Machine-learning estimates, not calculations

1. P63/mmc MnAs(10-10) on I-42d AgGaSe2(103): ML-estimated r2SCAN+rVV10 (remark: this method failed a lab check: work of separation) interfacial work of separation 0.91 J m-2
2. MnP-type PdSi(111)/CuAu(101) interface: ML-estimated r2SCAN+rVV10 (remark: this method has passed no lab check, and failed one on pairs that react) interfacial work of separation 2.23 J m-2
3. P-3m1 CaZn2As2(0001) on Fm-3m K2PdCl6(111): ML-estimated r2SCAN+rVV10 interfacial work of separation 0.87 J m-2
4. R-3m RbDyO2(10-11) on Cmc21 Bi2SiO5(110): ML-estimated r2SCAN+rVV10 interfacial work of separation 1.03 J m-2